At the ML-r2SCAN level, Sr2Cu3Ga4Al (space group P-4m2) shows a lowest plasmon of 12.9 eV.
According to ML-r2SCAN, ZrTaSi (space group Pnma) has an elastic constant (C13) of 88 GPa.